# Neural-network predictions for materials that may not exist (not simulated directly)

Within ML-r2SCAN, Ag2CaRu8 (C2/m) is found to have a plasma frequency of 3.58 eV.
Within ML-r2SCAN, WPd12 (Im-3) is found to have a plasma frequency of 3.37 eV.
MnZn6Pt3Rh3 (I-42m) was studied in ML-r2SCAN, where its plasma frequency equals 4.08 eV.
Mn3SeC (Pm-3m) was studied in ML-r2SCAN, where its plasma frequency equals 1.97 eV.
Within ML-r²SCAN+rVV10, TiSbSe3 (Pnma) is found to have a plasma frequency of 0.99 eV.
Mg3Ag2Au4 (C2/m) was studied in ML-r2SCAN, where its plasma frequency equals 7.11 eV.
Within ML-r2SCAN, Sr3GaSn3 (C2/m) is found to have a plasma frequency of 1.59 eV.
Mg3IrCu (Cmcm) was studied in ML-r2SCAN, where its plasma frequency equals 5.31 eV.
La4IrAu2 (C2/m) was studied in ML-r2SCAN, where its plasma frequency equals 2.77 eV.
Within ML-r2SCAN, CrRhPt2 (P4/mmm) is found to have a plasma frequency of 6.38 eV.
Pd5Zn2Sb (Pbam) was studied in ML-r2SCAN, where its plasma frequency equals 3.90 eV.
Within ML-r2SCAN, Mg3Mn2N4 (R-3m) is found to have a plasma frequency of 1.76 eV.
CaLa2Mg (P4mm) was studied in ML-r2SCAN, where its plasma frequency equals 2.48 eV.
Within ML-r2SCAN, Sc2Zn5Al (Pbam) is found to have a plasma frequency of 4.92 eV.
Within ML-r2SCAN, La3Sc6Zn6Ge7Sb3 (Cmmm) is found to have a plasma frequency of 1.82 eV.
Within ML-r2SCAN, TcFe2Sb4 (Immm) is found to have a plasma frequency of 2.10 eV.